Estimates, from a fitted model

For each compound: ML-estimated modulus of rigidity [GPa]; ML-estimated Vickers hardness [GPa]; ML-estimated highest zone-centre phonon frequency [cm-1]; ML-estimated volume per atom [Å^3]; ML-estimated θ_D [K]
Fe2.925Ca0.077Ba0.0041Mg0.069Al1.9Si3O12, 94, 13.9, 1000, 9.59, 710
Nd0.95Ca0.05Ni0.72Bi2.14 [P4/nmm], 28.5, 2.22, 180, 25.7, 180
MnTa2I12, 7.3, 0.89, 230, 38.5, 100
Hf3GeC2, 125, 4.68, 630, 14.50, 440
In4Ni3, 51, 5.6, 220, 17.10, 290
CdFeF4, 30.0, 2.34, 470, 13.03, 350
CoAl20Cr2, 56, 3.97, 390, 15.53, 500
TiCoSb0.88Sn0.12, 74, 7.6, 280, 16.92, 410
Gd5La11O24 [P1], 50, 6.5, 570, 16.95, 350
LuGa10Co2, 52, 4.71, 300, 16.17, 320
Y4GaInSe9, 25.6, 3.45, 270, 25.2, 240
LiNiBr3, 10.4, 1.05, 320, 23.3, 180
Mg2Si0.49Sn0.5Bi0.0098Sb0.0002, 39.6, 4.07, 270, 23.6, 430
LaMn2, 24.3, 3.25, 240, 20.3, 220
Cr3B2, 191, 15.5, 750, 9.33, 820
BaCrTeO6, 39.8, 6.2, 770, 14.57, 360